At the ML-r2SCAN+U level, Mo4MgHoSr6O17 [Pnma] (remark: 4f moments left out) shows a fractional change in magnetic moment per fractional change in volume of 0.43. At the ML-r2SCAN+U level, ULiCsBr6 [P-31c] shows an E(VB) − E(VB−1) in the spin channel of the valence-band maximum of 0.000 eV. At the ML-DFT (r2SCAN) level, CuPd4Ni4 [I4/mmm] shows a minimum plasma frequency of 5.38 eV. At the ML-DFT (r2SCAN) level, Mn2AlGe3 [Fmmm] shows an interband ε2 at 2 eV of 26.2. According to ML-r2SCAN+rVV10, ZnLaKTe3 [Cmcm] (300 K) has a lattice thermal conductivity at a grain size of 100 nm of 0.72 W m⁻¹ K⁻¹. At the ML-r2SCAN+rVV10 level, Ti3B2C2 [R-3m] shows an atomisation energy per atom of 7.14 eV/atom. According to ML-DFT (r2SCAN), Fe4Ga2Ca [P42/mnm] has a reflectivity (450 nm) of 51.1 %. At the ML-DFT (r2SCAN) level, Ga2CdCu2 [P-3m1] shows a luminous transmittance T_lum for a 10 nm thin film of 11.2 %.